Estimates, from a fitted model

Table. ML-estimated band gap E_g [electron-volts].
Na3Co1.6Ni0.4SbO6: 2.32
Cu0.1Te0.9: 0.65
KRhSe2: 1.18
P21/c KBa0.08Sr0.92B5O9: 4.29
Zn10Si3Sn2O20: 4.14
Pmmn ScIO: 3.51
Fd-3m Ni2Zr0.95Sn0.05O4: 3.38
R-3m Mg2AsI0.3Br0.7: 2.41
Sr2CrP2O10: 2.58
Cs3P0.23Bi1.77Cl9: 3.14
AlRbTe2: 2.61
LiIn2CuS4: 2.03
Li2NiGe3S8: 2.20
NaBiC4O8: 3.38
R-3m Na4BeAs2: 1.57
Ni0.8Ca0.2O: 3.34